Approximate values: calculated results with some random noise added.

What does approximate HSE06 give for the binding energy (positive if they attract) (between neutral defects) of interstitial H adjacent to interstitial H (H_i–H_i) in diamond (C)? 2.5 eV.
What does approximate HSE06 give for the binding energy (positive if they attract) (between neutral defects) of a substitutional Ca impurity at the Hf site adjacent to a substitutional Nb impurity at the Hf site (CaHf–NbHf) in baddeleyite-type HfO2 (remark: the host may rearrange around Ca_Hf(0))? about 3.27 eV.
With exchange and correlation described by approximate HSE06, the binding energy (positive if they attract) (between neutral defects) for Si on In's site next to a vacancy of Ga in CuAu-I ordered InGaAs2 (P-4m2, an ordered alloy) (remark: Si_In–v_Ga(0) may not be converged; Si_In–v_Ga can rearrange into a lower defect; v_Ga can rearrange into a lower defect) is about 1.5 eV.
For Mn on Ga's site next to Zn on Ga's site in wurtzite GaN (P63mc), the approximate HSE06 binding energy (positive if they attract) (between neutral defects) is 1.6 eV.
According to approximate HSE06, the binding energy (positive if they attract) (between neutral defects) for a substitutional Ga impurity at the Al site adjacent to a substitutional Ti impurity at the Al site (GaAl–TiAl) in alpha-Al2O3 equals about -0.01 eV.
The entry for a substitutional O impurity at the S site adjacent to a substitutional Se impurity at the S site (OS–SeS) in 2H-MoS2 (P63/mmc) records the approximate HSE06 binding energy (positive if they attract) (between neutral defects) as about 0.07 eV.
The binding energy (positive if they attract) (between neutral defects) that approximate HSE06 assigns to In on Ga's site next to N on O's site in β-Ga2O3 (C2/m) is -1.03 eV.
Turning to Hf on Ge's site next to a vacancy of O in alpha-quartz GeO2 (P3121), the approximate HSE06 binding energy (positive if they attract) (between neutral defects) amounts to -0.53 eV.
Estimated binding energy (positive if they attract) (between neutral defects) for a substitutional Be impurity at the Ga site adjacent to a substitutional In impurity at the Ga site (BeGa–InGa) in β-Ga2O3 (approximate HSE06): about -0.14 eV.
Q: What is the approximate HSE06 binding energy (positive if they attract) (between neutral defects) for a substitutional F impurity at the O site adjacent to the O vacancy (FO–VO) in beta-Ga2O3 (C2/m)? A: about 0.6 eV.
The binding energy (positive if they attract) (between neutral defects) obtained with approximate HSE06 for a substitutional P dopant adjacent to interstitial O (P_Ge–O_i) in Ge is about 0.7 eV.
The predicted binding energy (positive if they attract) (between neutral defects) for interstitial H next to interstitial H in rutile TiO2 (P42/mnm) (remark: sensitive to the host's soft mode), using approximate HSE06, is -0.1 eV.
The binding energy (positive if they attract) (between neutral defects) obtained with approximate HSE06 for a substitutional Ge impurity at the Si site adjacent to a substitutional Hf impurity at the Si site (GeSi–HfSi) in beta-Si3N4 is about 0.0 eV.
Estimated binding energy (positive if they attract) (between neutral defects) for a substitutional Ge impurity at the Si site adjacent to a substitutional Ti impurity at the Si site (GeSi–TiSi) in 4H-SiC (approximate HSE06): 0.57 eV.
What does approximate HSE06 give for the binding energy (positive if they attract) (between neutral defects) of Si on Hf's site next to Sr on Hf's site in HfO2 (Pca21) (remark: the host may rearrange around Si_Hf–Sr_Hf(0))? 1.55 eV.
